A fitted model's guesses (not simulated directly).

- Ba$_2$Pd$_6$SnAs (barium palladium tin arsenide) in C2/m: ML-r²SCAN ħω of the lowest plasmon 10.1 eV
- Os2GeSe3 in P-1: ML-r²SCAN+rVV10 modulus of elasticity in tension 214 GPa